Estimated by a model fitted to DFT

Crystal, Symmetry, Case, Functional, Migration barrier [eV]
SiC, F-43m, "Ti_Si + V_Si complex in the 0 charge state, 3C", ML-estimated r2SCAN, 4.91